Machine-learning estimates, not calculations

| Compound | Case | Method | Binding energy of the -1 complex [eV] |
|---|---|---|---|
| monoclinic HfO2 | Lu on Hf's site next to Mg on Hf's site | ML-predicted HSE06 | 0.4 |